According to ML-DFT (r2SCAN), CaMnI4 [No. 10] has an ε∞ (r2SCAN) of 3.98. According to ML-DFT (r2SCAN), a dilute Al dopant in manganese metal [No. 217] has a ΔH_sol (elemental solute reference) of -0.81 eV. At the ML-DFT (r2SCAN) level, Sc4Ni2RuGa [No. 166] shows a predicted bandgap of 0.00 eV. At the ML-r²SCAN+rVV10 level, GaSb(111)A/NbTe4(110) (remark: this method failed a lab check) shows a W_sep of 0.69 J/m2. According to ML-DFT (r2SCAN), BaLaMgSbO6 [No. 7] has a predicted bandgap of 4.32 eV. At the ML-r²SCAN with HSE06 band edges level, the VNi2Ga/AlN(0001) interface (remark: this method failed a lab check) shows a barrier height ΦBn of 2.40 eV. According to ML-r²SCAN with HSE06 band edges, the Nb4N5/Si(001) interface, with Ga segregated at the interface (remark: this method failed a lab check) has a barrier height ΦBn of 0.61 eV. At the ML-DFT (r2SCAN) level, Sr9Nb7O24 [No. 2] shows an E_f of -3.14 eV per atom. At the ML-DFT (r2SCAN) level, neutral V_Rh in Mn5Rh2 [No. 167] (under rhodium-rich conditions) shows an energy of formation of 2.32 eV. At the ML-DFT (r2SCAN) level, amorphous Si–Y–Al–Ti–O–N (19.9 at.% Si, 10.9 at.% Y, 4.9 at.% Al, 1.9 at.% Ti, 52.4 at.% O and 10 at.% N) (remark: a learned potential made the glass) shows a per-atom formation energy of -2.90 eV per atom. According to ML-hybrid DFT (HSE06), CsRbZnI4 [No. 11] has an electronic dielectric constant of 3.29. At the ML-r²SCAN with HSE06 band edges level, the CaBi2/SiGe(001) interface (remark: this method failed a lab check) shows a barrier height ΦBn of 0.50 eV. At the ML-r²SCAN on a learned potential's paths level, manganese vacancy hopping in Mn5Fe2B2 [No. 59] (path: the easiest) shows an activation energy for migration of 1.25 eV. At the ML-r²SCAN with HSE06 band edges level, N_O in magnesium metatitanate [No. 148] (defect formation energy minimized over growth conditions) (remark: further charges may be stable) shows an E_form (EF at midgap) of 2.22 eV. According to ML-r²SCAN, quasi-harmonic to first order, Zr2Nb3Ni7N12 [No. 9] has a r²SCAN orientation-averaged coefficient of linear thermal expansion at room temperature of 6.6 ppm/°C. According to ML-DFT (r2SCAN), the (001) surface of CaLaAs2 [P4/mmm] has an energy of adsorption of CO (r²SCAN meta-GGA) of -0.83 eV. At the ML-r²SCAN+rVV10 level, Nb2C [Pc] shows a shear modulus of 118 GPa. At the ML-DFT (r2SCAN) level, TiRu4V12 [Im-3] (remark: without LO-TO splitting) shows a highest optical phonon frequency at Γ of 336 cm⁻¹. According to ML-HSE06 + spin-orbit coupling, the junction between In0.25Ga0.75As0.4375P0.5625 and AlxGa1−xAs (x = 0.25) (substrate: AlAs(110)) (remark: this method failed a lab check) has a conduction band offset (Al0.25Ga0.75As relative to In0.25Ga0.75As0.4375P0.5625) of 0.12 eV. According to ML-HSE06 + spin-orbit coupling, the junction between AlxGa1−xAs (x = 0.9375) and In0.875Ga0.125As0.3125P0.6875 (substrate: GaSb(001)) (remark: this method failed a lab check) has a conduction band offset (In0.875Ga0.125As0.3125P0.6875 relative to Al0.9375Ga0.0625As) of -0.48 eV. At the ML-r²SCAN+U and HSE06 level, CsZrVCoOF8 [P1] shows an electronic dielectric constant of 2.34. At the ML-r²SCAN+rVV10 level, BaSrZnTeO6 [No. 148] shows a CBM effective mass of 0.35 mₑ. At the ML-DFT (r2SCAN) level, the (10-1) facet of PrO(OH) [No. 11] (from the bulk band edges) (remark: 4f levels left out) shows an ionization potential of 5.33 eV. According to ML-r²SCAN+rVV10, a dilute Ge dopant in elemental bismuth [No. 166] has a ΔH_sol (elemental solute reference) of 0.67 eV. At the ML-hybrid DFT (HSE06) level, Mn5Ge2N6 [No. 51] shows a predicted bandgap of 0.19 eV. At the ML-RPBE level, the (001) surface of Y2CuFeO5 [Pmn21] shows a H adsorption energy (RPBE) of -0.38 eV. At the ML-DFT (r2SCAN) level, the MoAl5/ZnS(001) interface shows an interface energy per unit area of 0.81 J/m2. At the ML-r²SCAN+rVV10 level, Fm-3m Co2FeGa(110) on I-42d CuGaSe2(110) (remark: this method failed a lab check) shows a W_sep of 1.83 J/m2. At the ML-hybrid DFT (HSE06) level, amorphous AsSeS (atomic ratio As:Se:S = 14:52:34) (remark: a learned potential made the glass) shows a predicted band gap Eg excluding band-tail states of 2.43 eV. According to ML-DFT (r2SCAN), the Re3B/diamond(110) interface has an interface energy per unit area of 4.37 J/m2. According to ML-r²SCAN+rVV10, amorphous Sb33Ge29Se38 (remark: a learned potential made the glass) has an energy of formation ΔEf of -0.05 eV per atom. According to ML-PBEsol + spin-orbit coupling, Zr3Al [Pm-3n] has a bulk resistivity at room temperature of 58 micro-ohm cm.